# Machine-learning estimates for real and hypothetical materials (not simulated directly)

Task: estimate the ML-r2SCAN+rVV10 with HSE06 band edges result for a hexagonal CuS(0001)/cubic Mg2Ge(111) Schottky contact (remark: this method failed a lab check).
Answer: electron injection barrier 0.16 eV

Q: What does ML-r2SCAN+rVV10 with HSE06 band edges give for a fcc Cu(111)/rhombohedral CaCO3(10-14) Schottky contact, fit 3 (remark: this method failed a lab check)?
A: The electron injection barrier is 3.53 eV.

Q: What does ML-r2SCAN+rVV10 with HSE06 band edges give for Pm-3m ScAl3(111) on Fm-3m PbS(110) (remark: this method failed a lab check)?
A: The electron injection barrier is -0.30 eV.

Task: estimate the ML-r2SCAN+rVV10 with HSE06 band edges result for a fcc Cu(100)/cubic PbTe(110) Schottky contact, fit 2 (remark: this method failed a lab check).
Answer: electron injection barrier -0.29 eV

Task: estimate the ML-r2SCAN+rVV10 with HSE06 band edges result for a cubic LuMg(111)/cubic LaAlO3(100) Schottky contact, fit 2 (remark: this method failed a lab check).
Answer: electron injection barrier 0.40 eV

Q: What does ML-r2SCAN+rVV10 with HSE06 band edges give for a hexagonal TaSi2(0001)/cubic InSb(100) Schottky contact (remark: this method failed a lab check)?
A: The electron injection barrier is -0.03 eV.

Q: What does ML-r2SCAN+rVV10 with HSE06 band edges give for a hexagonal Hf(0001)/triclinic Ca2V2O7(001) Schottky contact (remark: this method failed a lab check)?
A: The electron injection barrier is 0.58 eV.

Q: What does ML-r2SCAN+rVV10 with HSE06 band edges give for a hexagonal Cr2AlC(0001)/tetragonal BaSrTi2O6(110) [perovskite (100)] Schottky contact (remark: this method failed a lab check)?
A: The electron injection barrier is 0.22 eV.

Task: estimate the ML-r2SCAN+rVV10 with HSE06 band edges result for an orthorhombic CuTe(001)/ilmenite-type CaSnO3(0001) Schottky contact (remark: this method failed a lab check).
Answer: electron injection barrier 3.49 eV

Q: What does ML-r2SCAN+rVV10 with HSE06 band edges give for P63/mmc Cd(0001) on Pnma InSbS3(001) (remark: this method failed a lab check)?
A: The electron injection barrier is 0.06 eV.

Q: What does ML-r2SCAN+rVV10 with HSE06 band edges give for a cubic ThN(100)/monoclinic ZrO2(110) Schottky contact (remark: this method failed a lab check)?
A: The electron injection barrier is 0.69 eV.

Task: estimate the ML-r2SCAN+rVV10 with HSE06 band edges result for a tetragonal Zr2Ni(110)/cubic BP(110) Schottky contact (remark: this method failed a lab check).
Answer: electron injection barrier 1.12 eV

Task: estimate the ML-r2SCAN+rVV10 with HSE06 band edges result for a β′-NbRu(111)/tetragonal BaWO4(101) Schottky contact (remark: this method failed a lab check).
Answer: electron injection barrier 0.92 eV

Q: What does ML-r2SCAN+rVV10 with HSE06 band edges give for an orthorhombic Pd7Se4(100)/monoclinic Y2GeO5(10-1) Schottky contact (remark: this method failed a lab check)?
A: The electron injection barrier is 2.52 eV.

Q: What does ML-r2SCAN+rVV10 with HSE06 band edges give for a cubic ZrMo2(100)/cubic BP(110) Schottky contact (remark: this method failed a lab check)?
A: The electron injection barrier is 1.11 eV.

Q: What does ML-r2SCAN+rVV10 with HSE06 band edges give for a cubic TbHg(100)/tetragonal BiOI(001) Schottky contact (remark: this method failed a lab check; 4f levels left out)?
A: The electron injection barrier is -0.63 eV.

Q: What does ML-r2SCAN+rVV10 with HSE06 band edges give for Fm-3m Al(110) on F-43m LiZnP(110) (remark: this method failed a lab check)?
A: The electron injection barrier is 0.88 eV.

Q: What does ML-r2SCAN+rVV10 with HSE06 band edges give for a fcc Cu(111)/cubic Ag3PO4(100) Schottky contact, fit 4 (remark: this method failed a lab check)?
A: The electron injection barrier is 0.42 eV.

Task: estimate the ML-r2SCAN+rVV10 with HSE06 band edges result for Pm-3m MgAu(110) on F-43m SiC(110) (remark: this method failed a lab check).
Answer: electron injection barrier 0.67 eV

Q: What does ML-r2SCAN+rVV10 with HSE06 band edges give for a bcc Na(110)/2H-AgAlO2(10-10) Schottky contact (remark: this method failed a lab check)?
A: The electron injection barrier is 0.51 eV.

Q: What does ML-r2SCAN+rVV10 with HSE06 band edges give for a hexagonal MgB2(10-11)/tetragonal SnO2(110) Schottky contact (remark: this method failed a lab check)?
A: The electron injection barrier is -0.47 eV.

Task: estimate the ML-r2SCAN+rVV10 with HSE06 band edges result for a fcc Cu(110)/orthorhombic Si2N2O(010) Schottky contact (remark: this method failed a lab check).
Answer: electron injection barrier 4.18 eV

Task: estimate the ML-r2SCAN+rVV10 with HSE06 band edges result for a hexagonal WN(10-10)/SiO2(001) (P41212) Schottky contact (remark: this method failed a lab check).
Answer: electron injection barrier 3.51 eV

Q: What does ML-r2SCAN+rVV10 with HSE06 band edges give for a fcc Ni(100)/tetragonal LaCuOSe(102) Schottky contact (remark: this method failed a lab check)?
A: The electron injection barrier is 1.51 eV.

Q: What does ML-r2SCAN+rVV10 with HSE06 band edges give for a fcc Rh(100)/cubic LuNiSb(110) Schottky contact (remark: this method failed a lab check)?
A: The electron injection barrier is 0.27 eV.

Task: estimate the ML-r2SCAN+rVV10 with HSE06 band edges result for a tetragonal Ta2Ni(110)/cubic RuS2(100) Schottky contact (remark: this method failed a lab check).
Answer: electron injection barrier 0.14 eV

Q: What does ML-r2SCAN+rVV10 with HSE06 band edges give for a hexagonal Zr(0001)/rhombohedral KSmS2(0001) Schottky contact (remark: this method failed a lab check; 4f levels left out)?
A: The electron injection barrier is 2.87 eV.

Q: What does ML-r2SCAN+rVV10 with HSE06 band edges give for P63/mcm Zr5Si3(10-10) on Pna21 CdP2(100) (remark: this method failed a lab check)?
A: The electron injection barrier is 0.88 eV.

Q: What does ML-r2SCAN+rVV10 with HSE06 band edges give for I4/mmm In(101) on P4/nmm TmOI(001) (remark: this method failed a lab check; 4f levels left out)?
A: The electron injection barrier is 1.17 eV.

Task: estimate the ML-r2SCAN+rVV10 with HSE06 band edges result for a B20 PdGa(100)/ε-GaSe(0001) Schottky contact (remark: this method failed a lab check).
Answer: electron injection barrier 0.46 eV

Q: What does ML-r2SCAN+rVV10 with HSE06 band edges give for a cubic TiC(100)/orthorhombic SrBi2Ta2O9(100) Schottky contact (remark: this method failed a lab check)?
A: The electron injection barrier is 1.12 eV.

Task: estimate the ML-r2SCAN+rVV10 with HSE06 band edges result for a cubic ZrN(100)/orthorhombic GeS(001) Schottky contact, fit 3 (remark: this method failed a lab check).
Answer: electron injection barrier 0.70 eV